Estimated by a model fitted to DFT

At the ML-predicted r2SCAN+rVV10 level, the AgGaTe₂(101) [I4̄2d]/AlP(110) [F4̄3m] interface shows a work of separation per unit area of 0.6 J m-2.
According to ML-predicted r2SCAN+rVV10, the Ta(110) [Im3̄m]/InP(111)B [F4̄3m] interface (remark: this method failed a lab check: work of separation) has a work of separation per unit area of 3.6 J m-2.
At the ML-predicted r2SCAN+rVV10 level, the WTe₂(001) [Pmn2₁]/TlBr(110) [Pm3̄m] interface (remark: this method failed a lab check: work of separation) shows a work of separation per unit area of 0.3 J m-2.
At the ML-predicted r2SCAN+rVV10 level, P63/mmc Be(0001) on Cmcm TiSi2(001) shows a work of separation per unit area of 2.4 J m-2.